At the ML-DFT-r2SCAN level, BeHgTe4Zn2 (space group P-3m1) shows a r2SCAN high-frequency relative permittivity of 8.5.